Machine-learning estimates, not calculations

When trigonal PtSe2 (0001) on a body-centered tetragonal In (101) substrate is calculated with ML-estimated r²SCAN+rVV10, the W_sep is 0.6 J m⁻².
When the MgAl2O4 (001)/Ru (0001) interface is calculated with ML-estimated r²SCAN+rVV10 (remark: this method failed a lab check: a work of adhesion's change between two substrates), the W_sep is 1 J m⁻².
When cubic ScPt3 (100) on a tetragonal Ba2ZrO4 (001) substrate is calculated with ML-estimated r²SCAN+rVV10 (remark: this method failed a lab check: work of separation), the W_sep is 1.1 J m⁻².
When orthorhombic RuB2 (100) on a rhombohedral Sb2TeSe2 (0001) substrate is calculated with ML-estimated r²SCAN+rVV10 (remark: this method failed a lab check: work of separation), the W_sep is 0.8 J m⁻².
We ran ML-estimated r²SCAN+rVV10 on tetragonal Ta2Si (101) on a cubic MgPd (100) substrate and found that its W_sep is 4 J m⁻².
We ran ML-estimated r²SCAN+rVV10 on β-Mn-type Mo3Al2C (110) on a rhombohedral NaYS2 (0001) substrate (remark: this method failed a lab check: work of separation) and found that its W_sep is 1 J m⁻².
When pyrite-type CuS2 (100) on a rock-salt TbAs (100) substrate is calculated with ML-estimated r²SCAN+rVV10, the W_sep is 1.1 J m⁻².
We ran ML-estimated r²SCAN+rVV10 on cubic ErAuSn (110) on an anti-Ruddlesden-Popper Ca4P2O (001) substrate and found that its W_sep is 1.3 J m⁻².
We ran ML-estimated r²SCAN+rVV10 on Fm-3m ScAs(100) on P42/mnm FeGa3(001) (remark: this method failed a lab check: work of separation) and found that its W_sep is 1.1 J m⁻².
We ran ML-estimated r²SCAN+rVV10 on cubic YH2 (111) on a scheelite-type CaZnF4 (112) substrate (remark: this method failed a lab check: work of separation) and found that its W_sep is 1.5 J m⁻².
When I-42m NiSi3P4(102) on P3121 GaAsO4(01-12) is calculated with ML-estimated r²SCAN+rVV10, the W_sep is 1.3 J m⁻².
We ran ML-estimated r²SCAN+rVV10 on half-Heusler NbFeSb (110) on an InSe (0001) [P63/mmc] substrate and found that its W_sep is 0.8 J m⁻².
We ran ML-estimated r²SCAN+rVV10 on α-Ti3SiC2 (0001) on a rhombohedral Al2O3 (01-12) substrate (remark: this method failed a lab check: work of separation) and found that its W_sep is 2.5 J m⁻².
We ran ML-estimated r²SCAN+rVV10 on Pm-3m FeCo(110) on P213 RuSi(100) (remark: this method failed a lab check: work of separation) and found that its W_sep is 3.7 J m⁻².
We ran ML-estimated r²SCAN+rVV10 on rutile IrO2 (110) on an orthorhombic CaCl2 (100) substrate (remark: this method failed a lab check: work of separation) and found that its W_sep is 1.5 J m⁻².
When P63/mmc InSe(0001) on Pmc21 ScAlN2(010) [wurtzite (10-10)] is calculated with ML-estimated r²SCAN+rVV10, the W_sep is 0.7 J m⁻².